Estimates from a network trained on simulations for possibly hypothetical materials:

NbRuCu (Pmma, No. 51), (Nb_Ru + Ru_Nb) defect complex, charge: 0 by ML-r2SCAN => energy to exchange two nearby atoms 0.9 eV
V2IrN (P63/mmc, No. 194), one iridium and one vanadium atom with their lattice sites swapped, charge: 0 by ML-r2SCAN => energy to exchange two nearby atoms 2.5 eV
Th3Au3Sr4 (I-43d, No. 220), (Au_Sr + Sr_Au) defect complex, charge: 0 by ML-r2SCAN => energy to exchange two nearby atoms 1.9 eV
YRh2As2 (I4/mmm, No. 139), (As_Rh + Rh_As) defect complex, charge: 0 by ML-r2SCAN => energy to exchange two nearby atoms 2.2 eV
B3Si (Pm-3n, No. 223), (B_Si + Si_B) defect complex, charge: 0 by ML-r2SCAN => energy to exchange two nearby atoms 1.5 eV
NbBeTe5 (Cmcm), Nb and Be on each other's sites, charge: 0 by ML-r2SCAN+rVV10 => energy to exchange two nearby atoms 2.4 eV
TbPt2Ge2 (P4/nmm, No. 129), (Ge_Pt + Pt_Ge) defect complex, charge: 0 by ML-r2SCAN => energy to exchange two nearby atoms 1.3 eV
Ta5Nb21Ge3B7 (P1, No. 1), (B_Ge + Ge_B) defect complex, charge: 0 by ML-r2SCAN => energy to exchange two nearby atoms 1.7 eV
Mn$_2$Y$_2$O$_5$ (P1), interchange of one Mn atom and one Y atom, charge: 0 by ML-r2SCAN+U => energy to exchange two nearby atoms 1.0 eV
NiGe2O5 (P63/mmc, No. 194), (Ge_Ni + Ni_Ge) defect complex, charge: 0 by ML-r2SCAN => energy to exchange two nearby atoms 2.5 eV
Ba4Nb6O13 (P4mm, No. 99), (Ba_Nb + Nb_Ba) defect complex, charge: 0 by ML-r2SCAN => energy to exchange two nearby atoms 6.9 eV
VPd15In4 (P4/mmm, No. 123), (In_Pd + Pd_In) defect complex, charge: 0 by ML-r2SCAN => energy to exchange two nearby atoms 0.4 eV
Ta3VGa2C2 (P3m1, No. 156), one vanadium and one carbon atom with their lattice sites swapped, charge: 0 by ML-r2SCAN => energy to exchange two nearby atoms 5.2 eV
CsErO2 (P21/c, No. 14), (Er_Cs + Cs_Er) defect complex, charge: 0 by ML-r2SCAN => energy to exchange two nearby atoms 3.6 eV
Ca3Sc2Cr2As2O5 (I4/mmm), Cr and Sc on each other's sites, charge: 0 by ML-r2SCAN => energy to exchange two nearby atoms 2.3 eV
312 MAX phase Ti3GeC2, (Ge_Ti + Ti_Ge) defect complex, charge: 0 by ML-r2SCAN => energy to exchange two nearby atoms 4.9 eV